| Formula | Space group | System | Method | Remark | Result |
|---|---|---|---|---|---|
| La3BiO6 | P2_1/m, #11 | - | ML-HSE06 hybrid DFT | - | high-frequency dielectric constant ε∞ 4.32 |
| ordered ZnSnSb0.5P1.5 | C2, #5 | Ni_Sn center | an ML model of the study of a defect (r2SCAN+rVV10, against HSE06's band edges) | further charges may be stable | defect formation energy for a midgap Fermi level, minimized over the allowed atomic chemical potentials 1.84 eV |
| BaMg6Si2P2 | I4/mmm | - | ML-r2SCAN meta-GGA | - | estimated band gap 0.44 eV |
| CuHoGeO3 | P2_12_12_1, #19 | (120) surface plane | ML-r2SCAN meta-GGA | 4f levels left out | E_vac − E_VBM 4.59 eV |